# Predictions of a model fitted to DFT for materials that may not exist (not first-principles results)

ML-DFT-r2SCAN run on Nb3GaSi2 (niobium gallium silicide) (#176), Nb–Si exchange defect, charge: 0 finished: swap energy ΔE_swap for two nearby atoms = 3.64 eV
ML-r2SCAN+rVV10 run on ordered Si0.5Ge0.5As4S8 (#2), As–Ge exchange defect, charge: 0 finished: swap energy ΔE_swap for two nearby atoms = 1.26 eV
ML-DFT-r2SCAN run on intermetallic Ca8RuAg2 (#8), Ag–Ru exchange defect, charge: 0 finished: swap energy ΔE_swap for two nearby atoms = -0.07 eV
ML-DFT-r2SCAN run on Hf2Cu12P7 (hafnium copper phosphide) (#174), Hf–Cu exchange defect, charge: 0 finished: swap energy ΔE_swap for two nearby atoms = 1.88 eV
ML-DFT-r2SCAN run on ordered In0.25Ga0.75P (#215), Ga–In exchange defect, charge: 0 finished: swap energy ΔE_swap for two nearby atoms = -0.14 eV
ML-DFT-r2SCAN run on V2ScMgO (P4/mmm), Mg and Sc on each other's sites, charge: 0 finished: swap energy ΔE_swap for two nearby atoms = 0.49 eV
ML-DFT-r2SCAN run on Sc2W3O12 (Pbcn), Sc and W on each other's sites, charge: 0 finished: swap energy ΔE_swap for two nearby atoms = 5.13 eV
ML-DFT-r2SCAN run on intermetallic Pd2Cu5Ga (#55), Pd–Ga exchange defect, charge: 0 finished: swap energy ΔE_swap for two nearby atoms = 0.89 eV
ML-DFT-r2SCAN run on RhGa (Pm-3m), Rh and Ga on each other's sites, charge: 0 finished: swap energy ΔE_swap for two nearby atoms = 2.79 eV
ML-r2SCAN+rVV10 run on AlBi2S4I (#12), Al–S exchange defect, charge: 0 finished: swap energy ΔE_swap for two nearby atoms = 5.46 eV
ML-r2SCAN+rVV10 run on Ca3Ge2As2P2 (#1), Ge–Ca exchange defect, charge: 0 finished: swap energy ΔE_swap for two nearby atoms = 2.42 eV
ML-DFT-r2SCAN run on NiGaSi2 (nickel gallium silicide) (#11), Ni–Ga exchange defect, charge: 0 finished: swap energy ΔE_swap for two nearby atoms = 1.40 eV
ML-DFT-r2SCAN run on Ag3Au2Sb (silver gold antimonide) (#123), Ag–Au exchange defect, charge: 0 finished: swap energy ΔE_swap for two nearby atoms = 0.02 eV
ML-DFT-r2SCAN run on Nb2Bi2P2O13 (C2/c), P and O on each other's sites, charge: 0 finished: swap energy ΔE_swap for two nearby atoms = 8.95 eV
ML-r2SCAN+rVV10 run on SbSe2 (#12), Sb–Se exchange defect, charge: 0 finished: swap energy ΔE_swap for two nearby atoms = 1.69 eV
ML-r2SCAN+rVV10 run on Ca3ScAlSb4 (calcium scandium aluminum antimonide) (#4), Al–Ca exchange defect, charge: 0 finished: swap energy ΔE_swap for two nearby atoms = 2.09 eV